At the ML-r2SCAN+rVV10 level, the Os(0001)/MoSi2(101) interface (remark: this method failed a lab check) shows an interface separation energy of 4.65 J/m^2. At the ML-r2SCAN+rVV10 level, the TiAl(101)/Ti-ended Ti3SiC2(0001) interface (remark: this method failed a lab check) shows an interface separation energy of 4.10 J/m^2. According to ML-r2SCAN+rVV10, the Ni(111)/Cu2O(111) interface (remark: this method failed a lab check) has an interface separation energy of 2.43 J/m^2. At the ML-r2SCAN+rVV10 level, CoAl(110) on B-ended YB2(0001) (aluminium diboride structure) (remark: this method failed a lab check) shows an interface separation energy of 4.96 J/m^2.